formula & space group & system & method & ionization energy [eV] \\
\hline
Gd3BiO6 & R-3 & (0001) surface, from the bulk band edges & ML-DFT-r2SCAN & 3.67 \\
MoCr2O6 & Pbcn, orthorhombic & (211)-oriented surface, from the bulk band edges & ML-r2SCAN+U & 6.86 \\
Ni3BSbPb3O10 & Pmmn, orthorhombic & (001)-oriented surface, from the bulk band edges & ML-r2SCAN+rVV10 & 4.75 \\
TiHf2O6 & Pca21, orthorhombic & (100)-oriented surface, from the bulk band edges & ML-r2SCAN+rVV10 & 7.70 \\
InCd3AgS5 & P1, triclinic & (113)-oriented surface, from the bulk band edges & ML-DFT-HSE06 & 6.47 \\
C18H10FeN6Ni & Pnnm, orthorhombic & (110)-oriented surface, from the bulk band edges & ML-DFT-HSE06 & 5.97 \\
Ba6N2S3 & C2/m, monoclinic & (110)-oriented surface, from the bulk band edges & ML-DFT-r2SCAN & 2.79 \\
Sn3Cu6Y4Se6S6 & P-1, triclinic & (01-1)-oriented surface, from the bulk band edges & ML-DFT-HSE06 & 5.20 \\
Mg2SnSe4 & Pnma & (121) surface, from the bulk band edges & ML-r2SCAN+rVV10 & 6.39 \\
AlIn7As8 & F-43m, cubic & (331)-oriented surface, from the bulk band edges & ML-DFT-HSE06 & 5.17 \\
corundum-type Co2O3 & - & (0001)-oriented surface, from the bulk band edges & ML-r2SCAN+U & 5.88 \\
PuSr2O4 & Pbam, orthorhombic & (010)-oriented surface, from the bulk band edges & ML-DFT-r2SCAN & 3.42 \\
InCl3 & Cmcm, orthorhombic & (001)-oriented surface, from the bulk band edges & ML-DFT-HSE06 & 8.80 \\
BiSe & P21/c, monoclinic & (211)-oriented surface, from the bulk band edges & ML-DFT-HSE06 & 4.94 \\
SrAs2O6 & Pnma, orthorhombic & (010)-oriented surface, from the bulk band edges & ML-DFT-r2SCAN & 7.83 \\
MgKF3 & Pm-3m, cubic & (210)-oriented surface, from the bulk band edges & ML-DFT-HSE06 & 8.84 \\